Surrogate-model predictions

Q: What does ML-hybrid DFT (HSE06) give for Ca on Hf's site next to interstitial N in monoclinic HfO2 (space group P21/c)?
A: The binding energy of the complex (positive = bound) for neutral pair from neutral constituents is 3.77 eV.